At the ML-DFT-r2SCAN level, RaSrAl8S14 (Pmn21) (calculated at 300 K) shows a lattice thermal conductivity (c) of 1.01 W/(m K).
According to ML-DFT-r2SCAN, CaAlCu5Te5S (Cm) (calculated at 300 K) has a lattice thermal conductivity (c) of 0.85 W/(m K).
According to ML-DFT-r2SCAN, K2Ba3Sr2GeO7 (P1) (calculated at 300 K) has a lattice thermal conductivity (c) of 1.22 W/(m K).
According to ML-r2SCAN+rVV10, BaAgScSe3 (Cmcm) (calculated at 300 K) has a lattice thermal conductivity (c) of 1.35 W/(m K).
At the ML-DFT-r2SCAN level, Ag6ClF5 (C2/m) (calculated at 300 K) shows a lattice thermal conductivity (c) of 0.86 W/(m K).
According to ML-DFT-r2SCAN, Sc7CoCl12 (R3) (calculated at 300 K) has a lattice thermal conductivity (c) of 1.94 W/(m K).
According to ML-DFT-r2SCAN, Mg2PbO4 (P4122) (at 300 K) has a lattice thermal conductivity (c) of 11.7 W/(m K).
According to ML-DFT-r2SCAN, Pb2CdUO8 (Cmmm) (at 300 K) has a lattice thermal conductivity (c) of 9.1 W/(m K).
According to ML-DFT-r2SCAN, MgCoRhS4 (Imma) (calculated at 300 K) has a lattice thermal conductivity (c) of 20.8 W/(m K).
According to ML-r2SCAN+U, ZrMnO4 (P2/c) (calculated at 300 K) has a lattice thermal conductivity (c) of 7.8 W/(m K).
At the ML-DFT-r2SCAN level, Al2MoO6 (P-31m) (at 300 K) shows a lattice thermal conductivity (c) of 20.9 W/(m K).
According to ML-r2SCAN+U, AgFeO2 (R-3m) (calculated at 300 K) has a lattice thermal conductivity (c) of 28.3 W/(m K).
According to ML-DFT-r2SCAN, AcTa14Cd7B3O48 (C2) (calculated at 300 K) has a lattice thermal conductivity (c) of 2.77 W/(m K).
At the ML-r2SCAN+rVV10 level, BeInAsO (R3m) (at 300 K) shows a lattice thermal conductivity (c) of 7.2 W/(m K).
At the ML-r2SCAN+rVV10 level, Mn3PdS8 (C2/c) (calculated at 300 K) shows a lattice thermal conductivity (c) of 7.7 W/(m K).
At the ML-r2SCAN+rVV10 level, Ca5GeTe6 (C2/m) (at 300 K) shows a lattice thermal conductivity (c) of 2.85 W/(m K).